Surrogate-model predictions

1. diamond (carbon), molybdenum–oxygen complex (Mo_C–O_C): surrogate hybrid DFT (HSE06) (remark: shallow levels aren't counted) transition level above valence band (0/-1) 3.74 eV
2. elemental silicon-I, antimony–zinc complex (Sb_Si–Zn_Si): estimated hybrid DFT (HSE06) (remark: shallow levels aren't counted) transition level above valence band (0/-1) 0.29 eV
3. 4H-carborundum (P63mc), platinum–fluorine complex (Pt_C–F_i): estimated hybrid DFT (HSE06) (remark: shallow levels aren't counted) transition level above valence band (+2/+1) 0.74 eV
4. monoclinic hafnium dioxide (P21/c), copper–fluorine complex (Cu_Hf–F_i): surrogate hybrid DFT (HSE06) (remark: shallow levels aren't counted) transition level above valence band (0/-1) 0.97 eV
5. alpha-aluminium oxide (R-3c), hafnium–manganese complex (Hf_Al–Mn_Al): ML-hybrid DFT (HSE06) (remark: shallow levels aren't counted) transition level above valence band (0/-1) 6.58 eV
6. monoclinic zirconium oxide (P21/c), chlorine–hafnium complex (Cl_O–Hf_Zr): ML-predicted hybrid DFT (HSE06) (remark: shallow levels aren't counted) transition level above valence band (+3/+1) 0.53 eV
7. InGaZnO4 (P2/m), N on O's site next to W on Ga's site, an ordered alloy: estimated hybrid DFT (HSE06) (remark: shallow levels aren't counted) transition level above valence band (+7/+2) 0.35 eV
8. zinc-blende InP (F-43m), Se on P's site next to interstitial Cl: estimated hybrid DFT (HSE06) (remark: shallow levels aren't counted) transition level above valence band (+2/0) 0.47 eV